According to ML-r²SCAN, YNdCr6 (R-3m) (remark: 4f moments left out) has a saturation magnetization of 0.006 T.
According to ML-r2SCAN+rVV10, AgScTe₂ (P3m1, no. 156) has a speed of sound (transverse waves) of 1.55 km s⁻¹.
According to ML-r²SCAN, CdTe₄Zn₂ (I4₁/a, no. 88) has an effective LO phonon energy ħω_LO of 17.4 meV.
According to ML-r²SCAN, La2Pd3AuZn4 (P-4m2) has an interband contribution to ε2 at 2 eV of 11.2.
According to ML-r2SCAN+rVV10, BaPd (010) with a TiAlN₂ (001) [rock salt (100)] overlayer has a work function difference (film minus the substrate) of -0.45 eV.
At the ML-r²SCAN level, Pd₆Ru₈Sn₈Ta₃Y₆ (P6̄m2, no. 187) shows a LSPR quality factor −ε′/ε″ (λ = 633 nm) of 0.00.
According to ML-r²SCAN, AgNb₂O₄ (Pbcm, no. 57) (at 300 K) has a thermal diffusivity α (lattice only) of 2.22 mm²/s.
At the ML-r²SCAN level, OCo2Ti3 (Cmcm) shows an imaginary part of the dielectric constant at a wavelength of 633 nm of 24.4.
According to ML-r²SCAN, Au₂BaGa₃Li₆Rh₄ (R3̄m, no. 166) has a visible light transmittance of a 10 nm film of 29.3 %.
According to ML-r2SCANh, SrHg7Mg8S16 (P1) has a cell volume per atom of 24.9 Å^3/atom.
At the ML-r²SCAN level, the (11-20) surface of SnAs(VO4)3 (R3c) (from the bulk band edges) shows an EA of 6.96 eV.
According to ML-r2SCAN+rVV10, NaPdSnSr (R3m, no. 160) has an rms electron group velocity at EF of 5.93 ×10⁵ m/s.